These calculated values have been blurred a little, so none is exact

Task: estimate the approximate HSE06 result for the Ge_Si-V_Si pair in 4H-SiC in P63mc (remark: Ge_Si–v_Si(0) can rearrange into a lower defect; Ge_Si–v_Si can rearrange into a lower defect).
Answer: transition level for 0/-1 relative to the VBM 2.08 eV

Task: estimate the approximate HSE06 result for the N_O-S_O pair in wurtzite ZnO (remark: N_O–S_O can rearrange into a lower defect).
Answer: ε(+3/+2) referenced to the valence band edge 0.32 eV

Q: What does approximate HSE06 give for substitutional C on the O sublattice in corundum (Al2O3)?
A: The thermodynamic 0/-1 level above the valence band is 4.07 eV.

Q: What does approximate HSE06 give for a complex of Al on the Hf sublattice and the Lu-on-Hf substitution at nearest-neighbour separation in m-HfO2 (remark: the host may rearrange around Al_Hf–Lu_Hf(+1); a lower state of Al_Hf–Lu_Hf(+1) may be missing; the host may rearrange around Al_Hf–Lu_Hf(0))?
A: The thermodynamic charge transition level (+1/0) from the valence band is 0.88 eV.

Task: estimate the approximate HSE06 result for a complex of a single Fe atom replacing Ga and the Be_Ga substitutional defect at nearest-neighbour separation in monoclinic Ga2O3.
Answer: position of the -1/-2 level above the VBM 4.91 eV

Task: estimate the approximate HSE06 result for a complex of Na at a site normally held by Ca and a single Ca vacancy at nearest-neighbour separation in fluorite CaF2 (remark: Na_Ca–v_Ca(-3) may not be converged).
Answer: ε(-2/-3) above the valence band maximum 2.83 eV

Task: estimate the approximate HSE06 result for the first-neighbour pair formed by Si at an interstitial site and one Sb atom in place of a host Si atom in diamond cubic Si in Fd-3m (remark: Sb_Si–Si_i(+1) is lower with its parts further apart).
Answer: thermodynamic +1/0 level above the valence band 0.4 eV

Task: estimate the approximate HSE06 result for Zr on the Si sublattice paired with a single O interstitial at nearest-neighbour distance in α-quartz SiO2.
Answer: +1/0 level, VBM-referenced 1.38 eV